# Values estimated by a neural network for possibly hypothetical materials (not calculations)

With ML-r²SCAN+U, we obtain for triclinic Cs₂Np₃O₁₄Se₂ [P1̄] a shear elastic modulus of 14 GPa.
With ML-DFT-r2SCAN, we obtain for orthorhombic ZrNpAgS₄ [Imma] a shear elastic modulus of 21 GPa.
Calculations on monoclinic Co₄Y₄O₄S₅ [P2/m] with ML-r²SCAN+rVV10 yield a shear elastic modulus of 48 GPa.
Calculations on RhAl3 [P42/mnm] with ML-DFT-r2SCAN yield a shear elastic modulus of 62 GPa.